| Formula | Symmetry | Theory | Distance to the next conduction band [eV] |
|---|---|---|---|
| K2Sr6VN17 | Pca2_1 | ML-DFT (r2SCAN) | 0.01 |
| SrY2F8 | Pm | ML-DFT (r2SCAN) | 0.48 |
| CsRh3O5 | Pnma | ML-DFT (r2SCAN) | 0.00 |
| NaCl | Pm-3m | ML-r2SCAN+rVV10 | 2.53 |
| Zn2Fe2OTe3 | P-4m2 | ML-DFT (r2SCAN) | 0.41 |
| K2Li2CeS4 | C2/m | ML-r2SCAN+rVV10 | 0.09 |
| TlLaW2O8 | P2 | ML-DFT (r2SCAN) | 0.11 |
| RbKSb2Se4 | C2 | ML-r2SCAN+rVV10 | 0.48 |
| Pb6CdWO10 | C222_1 | ML-DFT (r2SCAN) | 0.17 |
| SnP2O4 | P2_1/c | ML-DFT (r2SCAN) | 0.01 |
| Cs2AgGdCl6 | Fm-3m | ML-r2SCAN+rVV10 | 0.03 |
| Rb6SbO5Br | F-43m | ML-r2SCAN+rVV10 | 2.30 |
| CuHfSnO5 | Cmc2_1 | ML-DFT (r2SCAN) | 0.04 |
| K2EuSiSe5 | P2_1/c | ML-r2SCAN+rVV10 | 0.00 |
| GdZnO2F | P4mm | ML-DFT (r2SCAN) | 2.35 |
| Ba2Hf2Si3O12 | P213 | ML-DFT (r2SCAN) | 0.18 |